These calculated values have been blurred a little, so none is exact.

Note that the approximate r2SCAN+rVV10 with HSE06 band edges hole barrier for Fm-3m LaMg3(111) on P-3m1 Pd3P2S8(0001) (remark: this method failed a lab check: a barrier's change between two metals on one substrate) is 2.3 eV.
When Ta with Mn in solid solution (400 K) is treated with approximate r2SCAN meta-GGA, the segregation energy at the deepest site is -0.46 eV.
The binding energy (positive if they attract) (between neutral defects) that approximate HSE06 hybrid DFT assigns to As on N's site next to Zn on Ga's site in wurtzite GaN (P63mc) (remark: As_N–Zn_Ga can rearrange into a lower defect) is 1.38 eV.
If you need the hole barrier for the a-Si₀.₈Be₀.₂O₁.₈/4H-SiC insulator-semiconductor interface (remark: a learned potential made the glass), approximate r2SCAN with hybrid band edges gives about 3.35 eV.
The entry for the Be_{Ga}-Te_{As} complex in CuAu-I ordered InGaAs₂ (P4̄m2, No. 115, ordered arrangement of the alloy atoms) records the approximate r2SCAN meta-GGA binding energy (positive if they attract) (Be_Ga(-1) + Te_As(+1) → Be_Ga–Te_As(0)) as about 0.49 eV.
According to approximate HSE06 hybrid DFT, the energy relative to the main interface site (in place of Ga, in the second atomic layer of In0.25Ga0.75As) for the Be-for-Ga or Be-for-In substitution at the heterointerface of In₀.₂₅Ga₀.₇₅As on (001)-oriented GaAs (areal density 1.56 × 10¹⁴ cm⁻²) equals about -0.03 eV.
For interstitial He (Heᵢ) diffusion in ordered crystalline InGaZnO₄ (charge state 0), we find the approximate HSE06 hybrid DFT migration barrier (along [0 1 0]) to be 1.26 eV.
When the C_{Si}-Liᵢ complex in alpha-quartz SiO₂ (remark: C_Si–Li_i can rearrange into a lower defect) is treated with approximate PBE0, the transition level above valence band (+1/0) is 6.19 eV.
Within the approximate HSE06+SOC approximation, the shift of the electron barrier for the Sb-on-Si defect in atomic layer 4 (site 1, next to 4 Si atoms) of the Si/amorphous Ni₀.₅₀Si₀.₅₀ junction, sample 1 takes the value about -0.89 eV.
Q: What is the approximate r2SCAN meta-GGA energy relative to the main interface site (in place of N, in the second atomic layer of GaN) for Bi in place of N at the interface of AlN on GaN(0001) (2.85×10¹⁴ per cm²)? A: 0.00 eV.
